Formula & Space group & Theory & Elastic shear modulus [GPa] \\
\hline
Cs$_6$AuH$_3$F$_2$ & C2/m & ML-r²SCAN+rVV10 & 6.8 \\
Si$_2$NTe & P$\bar{4}$2$_1$m & ML-r2SCAN & 22.9 \\
RbMoF$_7$ & R3 & ML-r²SCAN+rVV10 & 7.7 \\
KLaScSb3S8 & R-3m & ML-r²SCAN+rVV10 & 20.8 \\
Ta$_2$Rh$_9$Cu & P4/mmm & ML-r2SCAN & 132 \\
SrCuBiBO$_5$ & R3m & ML-r2SCAN & 39.3 \\
YMg$_2$Zn$_6$ & P6/mmm & ML-r2SCAN & 36.4 \\
Mg$_2$Zn$_4$Cu$_{15}$NiAg$_2$ & I$\bar{4}$m2 & ML-LDA & 47.9 \\